# Neural-network predictions

We ran ML-r2SCAN+rVV10 with HSE06 band edges on tetragonal TlInTe<sub>2</sub> (100) covered by rhombohedral NaInSe<sub>2</sub> (10-14) and found that its valence band step from the substrate to the film is -0.42 eV.
We ran ML-r2SCAN+rVV10 with HSE06 band edges on orthorhombic Bi<sub>2</sub>GeO<sub>5</sub> (100) covered by tetragonal AgInTe<sub>2</sub> (001) and found that its valence band step from the substrate to the film is 2.75 eV.
We ran ML-r2SCAN+rVV10 with HSE06 band edges on rhombohedral Cr<sub>2</sub>O<sub>3</sub> (0001) covered by cubic La<sub>2</sub>Sn<sub>2</sub>O<sub>7</sub> (100) and found that its valence band step from the substrate to the film is -0.70 eV.
When P63mc PbI2(0001) [4H polytype] on Fddd Sc2Te3(001) is calculated with ML-r2SCAN+rVV10 with HSE06 band edges, the valence band step from the substrate to the film is -2.12 eV.
We ran ML-r2SCAN+rVV10 with HSE06 band edges on cubic BaSnO<sub>3</sub> (100) covered by rhombohedral YOF (0001) and found that its valence band step from the substrate to the film is -0.42 eV.
When R-3c Al2O3(01-12) on Fm-3m Xe(110) is calculated with ML-r2SCAN+rVV10 with HSE06 band edges, the valence band step from the substrate to the film is 0.10 eV.
When P63mc InN(10-10) on Pnma Bi2S3(100) is calculated with ML-r2SCAN+rVV10 with HSE06 band edges, the valence band step from the substrate to the film is 0.04 eV.
We ran ML-r2SCAN+rVV10 with HSE06 band edges on GaSe (0001) [P-6m2] covered by rhombohedral LaCuO<sub>2</sub> (01-12) and found that its valence band step from the substrate to the film is 0.05 eV.
When F-43m SiGe(110) on F-43m SiC(111)B is calculated with ML-r2SCAN+rVV10 with HSE06 band edges, the valence band step from the substrate to the film is 1.64 eV.
When cubic ZnCr<sub>2</sub>O<sub>4</sub> (100) covered by hexagonal CdS (11-20) is calculated with ML-r2SCAN+rVV10 with HSE06 band edges, the valence band step from the substrate to the film is 0.49 eV.
We ran ML-r2SCAN+rVV10 with HSE06 band edges on tetragonal HfO<sub>2</sub> (001) covered by trigonal MgBr<sub>2</sub> (0001) and found that its valence band step from the substrate to the film is 0.98 eV.
When orthorhombic SrGd<sub>2</sub>O<sub>4</sub> (100) covered by rhombohedral CaSnF<sub>6</sub> (01-12), coincidence cell 2 is calculated with ML-r2SCAN+rVV10 with HSE06 band edges (remark: 4f levels left out), the valence band step from the substrate to the film is -5.13 eV.
When C2/c Nb2O5(100) on Pnna BiTaO4(110) is calculated with ML-r2SCAN+rVV10 with HSE06 band edges, the valence band step from the substrate to the film is -0.25 eV.
We ran ML-r2SCAN+rVV10 with HSE06 band edges on rhombohedral YOF (0001) covered by cubic La<sub>2</sub>O<sub>3</sub> (110) and found that its valence band step from the substrate to the film is 1.20 eV.
When Fm-3m Rb2S(111) on Pnma K2SO4(100) is calculated with ML-r2SCAN+rVV10 with HSE06 band edges, the valence band step from the substrate to the film is 2.80 eV.
When tetragonal Ba<sub>2</sub>SnO<sub>4</sub> (001) covered by cubic Ca<sub>2</sub>Ta<sub>2</sub>O<sub>7</sub> (100) is calculated with ML-r2SCAN+rVV10 with HSE06 band edges, the valence band step from the substrate to the film is 0.95 eV.
We ran ML-r2SCAN+rVV10 with HSE06 band edges on rhombohedral SnSb<sub>2</sub>Te<sub>4</sub> (0001) covered by orthorhombic Sc<sub>2</sub>S<sub>3</sub> (001) and found that its valence band step from the substrate to the film is -0.84 eV.
When monoclinic GeS<sub>2</sub> (001) covered by rhombohedral RbNdS<sub>2</sub> (10-14) is calculated with ML-r2SCAN+rVV10 with HSE06 band edges (remark: 4f levels left out), the valence band step from the substrate to the film is 1.78 eV.
When cubic CaF<sub>2</sub> (111) covered by trigonal GaAsO<sub>4</sub> (0001) is calculated with ML-r2SCAN+rVV10 with HSE06 band edges, the valence band step from the substrate to the film is 1.05 eV.
When cubic ThNiSn (110) covered by cubic YNiBi (110), coincidence cell 3 is calculated with ML-r2SCAN+rVV10 with HSE06 band edges, the valence band step from the substrate to the film is 0.23 eV.
When hexagonal CdSe (10-10) covered by tetragonal AgGaS<sub>2</sub> (101) is calculated with ML-r2SCAN+rVV10 with HSE06 band edges, the valence band step from the substrate to the film is -0.08 eV.
We ran ML-r2SCAN+rVV10 with HSE06 band edges on rhombohedral ZnSnF<sub>6</sub> (01-12) covered by rhombohedral TlErS<sub>2</sub> (0001) (remark: 4f levels left out) and found that its valence band step from the substrate to the film is 6.36 eV.
When cubic Ar (110) covered by trigonal La<sub>2</sub>O<sub>3</sub> (0001) is calculated with ML-r2SCAN+rVV10 with HSE06 band edges, the valence band step from the substrate to the film is 4.85 eV.
We ran ML-r2SCAN+rVV10 with HSE06 band edges on P3121 Te(10-10) on Ibam Ba2ZnAs2(110) and found that its valence band step from the substrate to the film is -0.11 eV.
When cubic MgSe<sub>2</sub> (100) covered by cubic MgS (100) is calculated with ML-r2SCAN+rVV10 with HSE06 band edges, the valence band step from the substrate to the film is -0.42 eV.
We ran ML-r2SCAN+rVV10 with HSE06 band edges on tetragonal InGaP<sub>2</sub> (112) [zincblende (110)] covered by rhombohedral KYS<sub>2</sub> (10-14) and found that its valence band step from the substrate to the film is -1.24 eV.
We ran ML-r2SCAN+rVV10 with HSE06 band edges on Fm-3m Li2S(110) on P-3m1 Hf2N2Te(0001) and found that its valence band step from the substrate to the film is -1.95 eV.
We ran ML-r2SCAN+rVV10 with HSE06 band edges on tetragonal CdZnTe<sub>2</sub> (001) [zincblende (100)] covered by cubic GaP (100), coincidence cell 2 and found that its valence band step from the substrate to the film is -0.09 eV.
When HfO<sub>2</sub> (001) [Pbca] covered by tetragonal MgSb<sub>2</sub>O<sub>6</sub> (001) is calculated with ML-r2SCAN+rVV10 with HSE06 band edges, the valence band step from the substrate to the film is 0.15 eV.
We ran ML-r2SCAN+rVV10 with HSE06 band edges on cubic InP (100) covered by tetragonal AgAlS<sub>2</sub> (101) and found that its valence band step from the substrate to the film is -0.80 eV.
When cubic InP (111)B covered by cubic RbH (110) is calculated with ML-r2SCAN+rVV10 with HSE06 band edges, the valence band step from the substrate to the film is -1.18 eV.
When monoclinic PbTi<sub>3</sub>O<sub>7</sub> (001) covered by cubic CeO<sub>2</sub> (111) is calculated with ML-r2SCAN+rVV10 with HSE06 band edges, the valence band step from the substrate to the film is -1.00 eV.